Formula; Functional; Remark; Predicted optical band gap (Tauc) [eV]
Si0.96La0.04O0.283N1.131 glass; ML-r²SCAN with HSE06's shift; "a learned potential made the glass; this method failed a lab check"; 4.71
amorphous Al62Fe30Ti8 oxide; ML-r²SCAN with HSE06's shift; "a learned potential made the glass; this method failed a lab check"; 4.16
(SiO2)0.725(La2O3)0.17(CaO)0.105 glass; ML-r²SCAN with HSE06's shift; "a learned potential made the glass; this method failed a lab check"; 6.50
(HfO2)0.864(B2O3)0.136 glass; ML-r²SCAN with HSE06's shift; "a learned potential made the glass; this method failed a lab check"; 5.61
Al0.82Si0.14La0.04O1.103N0.311 glass; ML-r²SCAN with HSE06's shift; "a learned potential made the glass; this method failed a lab check"; 5.34
amorphous Si60Ge40 oxide; ML-r²SCAN with HSE06's shift; "a learned potential made the glass; this method failed a lab check"; 5.78
amorphous Hf46Ta34Al20 oxide; ML-r²SCAN with HSE06's shift; "a learned potential made the glass; this method failed a lab check"; 4.94
(GeO2)0.492(CaO)0.415(La2O3)0.093 glass; ML-r²SCAN with HSE06's shift; "a learned potential made the glass; this method failed a lab check"; 4.99
(SiO2)0.695(Bi2O3)0.22(TiO2)0.085 glass; ML-r²SCAN with HSE06's shift; "a learned potential made the glass; this method failed a lab check"; 4.23
In9Ge10As14Te67 glass (at.%); ML-r²SCAN with HSE06's shift; "a learned potential made the glass; this method failed a lab check"; 0.67
amorphous B35Sr32Si17Ti16 oxynitride with 42% N; ML-r²SCAN with HSE06's shift; "a learned potential made the glass; this method failed a lab check"; 3.64
In26Ge40Si34 glass (at.%); ML-r²SCAN with HSE06's shift; "a learned potential made the glass; this method failed a lab check"; 0.57
Zr0.62Ti0.38O1.66N0.226 glass; ML-r²SCAN with HSE06's shift; "a learned potential made the glass; this method failed a lab check"; 3.65
amorphous Hf–B–Ga–O (26.4 at.% Hf, 4.9 at.% B, 3.5 at.% Ga and 65.3 at.% O); ML-r²SCAN with HSE06's shift; "a learned potential made the glass; this method failed a lab check"; 5.49
As5Sb59Se36 glass (at.%); ML-r²SCAN with HSE06's shift; "a learned potential made the glass; this method failed a lab check"; 0.48
amorphous Al76Se17Si7 oxide; ML-r²SCAN with HSE06's shift; "a learned potential made the glass; this method failed a lab check"; 4.88
Si16P9Te52S23 glass (at.%); ML-r²SCAN with HSE06's shift; "a learned potential made the glass; this method failed a lab check"; 0.82
(La2O3)0.627(TiO2)0.305(Y2O3)0.068 glass; ML-r²SCAN with HSE06's shift; "a learned potential made the glass; this method failed a lab check"; 4.69
(SnO2)0.913(Al2O3)0.087 glass; ML-r²SCAN with HSE06's shift; "a learned potential made the glass; this method failed a lab check"; 2.40
Zr22Hf15Se63 glass (at.%); ML-r²SCAN with HSE06's shift; "a learned potential made the glass; this method failed a lab check"; 2.23
amorphous Ge26Te54Se16S4; ML-r²SCAN with HSE06's shift; "a learned potential made the glass; this method failed a lab check"; 0.76
As13Sb27Te38S22 glass (at.%); ML-r²SCAN with HSE06's shift; "a learned potential made the glass; this method failed a lab check"; 0.85
(Al2O3)0.95(P2O5)0.05 glass; ML-r²SCAN with HSE06's shift; "a learned potential made the glass; this method failed a lab check"; 5.69
amorphous Zr–Al–B–O (24.6 at.% Zr, 6 at.% Al, 4.6 at.% B and 64.9 at.% O); ML-r²SCAN with HSE06's shift; "a learned potential made the glass; this method failed a lab check"; 5.22
amorphous Sb45Ge14Te22Se19; ML-r²SCAN with HSE06's shift; "a learned potential made the glass; this method failed a lab check"; 0.46
Sb19Se59S22 glass (at.%); ML-r²SCAN with HSE06's shift; "a learned potential made the glass; this method failed a lab check"; 1.41
amorphous Y51Hf26As23 oxynitride with 24% N; ML-r²SCAN with HSE06's shift; "a learned potential made the glass; this method failed a lab check"; 3.78
amorphous Al41Ca31Hf28 oxide; ML-r²SCAN with HSE06's shift; "a learned potential made the glass; this method failed a lab check"; 5.74
(Ta2O5)0.282(HfO2)0.462(SiO2)0.256 glass; ML-r²SCAN with HSE06's shift; "a learned potential made the glass; this method failed a lab check"; 4.96
La0.56Al0.29Y0.15O0.629N0.581 glass; ML-r²SCAN with HSE06's shift; "a learned potential made the glass; this method failed a lab check"; 3.05
amorphous Ge4Te51Se45; ML-r²SCAN with HSE06's shift; "a learned potential made the glass; this method failed a lab check"; 0.74
amorphous Ge24As11In65; ML-r²SCAN with HSE06's shift; "a learned potential made the glass; this method failed a lab check"; 0.38